Formula, Method, Remark, Result
tetragonal PdHg(110) on a tetragonal Nb₅Se₄(110) substrate, ML-r2SCAN+rVV10, this method failed a lab check, interfacial work of separation 1.28 J m⁻²
monolayer MoSe2 on 1T-TaSe2, ML-r2SCAN+rVV10, -, unrelaxed W_sep 0.30 J m⁻²